{"formula": "BeAg2SiS4", "sg": "I-42m", "case": "at 300 K", "xc": "ML-r2SCAN+rVV10", "isotopically pure lattice thermal conductivity [W/m-K]": 1.7}
{"formula": "NbMg2N3", "sg": "Cmme", "xc": "ML-r²SCAN", "directionally averaged lattice thermal conductivity κl at 300 K for a monoisotopic composition (Peierls–Boltzmann equation, r2SCAN) [W/m-K]": 25}